None of the values below was calculated or measured; each is a machine-learned estimate of what the named method would yield. Some random noise has been added.

The ML-predicted r2SCAN+rVV10 result for the relaxed work of separation of the Os(0001)/C-terminated WC(0001) interface after the addition of chlorine at a dose of 8.0e14 cm^-2 (remark: this method has passed no lab check, and failed one on pairs that react) is 0.71 J m⁻².
The table lists the ML-predicted r2SCAN+rVV10 work of adhesion (energy per area to part the interface into relaxed surfaces, leaving the impurity where the energy is lower) for the AgMg(110)/Mg-terminated MgB2(0001) interface after the addition of sulfur at an areal density of 2.2 nm^-2 (remark: this method has passed no lab check, and failed one on pairs that react) as about 1.47 J m⁻².
In ML-predicted r2SCAN+rVV10, the work of adhesion (energy per area to part the interface into relaxed surfaces, leaving the impurity where the energy is lower) associated with the Pd(001)/PdCoO2(01-12) stack with 10.2 atoms of zirconium per square nanometre between the layers (remark: this method has passed no lab check, and failed one on pairs that react) is 3.20 J m⁻².
Result for In(101) in contact with LiF(110) across an interface containing an amount of carbon equivalent to 3/4 ML (remark: this method failed a lab check: a work of adhesion's change between two substrates), ML-predicted r2SCAN+rVV10 level, relaxed separation work: 0.52 J m⁻².
[ML-predicted r2SCAN+rVV10] The relaxed work of separation for Ba(110) on MoC(10-10) with chlorine impurities at 1.3e15 cm⁻² where the two meet (remark: this method has passed no lab check, and failed one on pairs that react) is 1.2 J m⁻².
In ML-predicted r2SCAN+rVV10, the relaxed interfacial work of separation associated with Au(111) bonded to VB(101) with 7.4e14 zirconium atoms per square centimetre in between (remark: this method has passed no lab check, and failed one on pairs that react) is 3.4 J m⁻².
For a system consisting of Y(0001) on tetragonal zirconia-type ZrO2(001) with an amount of carbon equivalent to 1/3 ML between them (remark: not checked against measurements), the ML-predicted r2SCAN work of separation is about 1.77 J m⁻².
Question: For an interface holding sulfur at a coverage of 1/3 ML between Au(001) and rutile-type GeO2(100) (remark: not checked against measurements), what is the interfacial work of separation (both surfaces relaxed, impurity retained by the one that binds it more strongly) in ML-predicted r2SCAN? Answer: 0.1 J m⁻².
Note that the ML-predicted r2SCAN work of separation (relaxed, with the impurity staying on whichever surface gives the lower energy) for a layer of Au(111) on a substrate of Y2SiO5(-111) with 0.18 ML of chromium sandwiched between them (remark: not checked against measurements) is about 1.1 J m⁻².
Here the separation energy per unit area (after relaxation, impurity kept on the side that minimizes the energy) for the interface between Al3Sc(111) and TiSi(001) containing 5.7 atoms/nm² of aluminum (remark: this method has passed no lab check, and failed one on pairs that react) is given by ML-predicted r2SCAN+rVV10 as about 2.2 J m⁻².
The entry for the In(101)-on-ZrC(001) interface carrying 5.4 atoms of nitrogen per square nanometre (remark: this method has passed no lab check, and failed one on pairs that react) records the ML-predicted r2SCAN+rVV10 work of separation as 1.1 J m⁻².
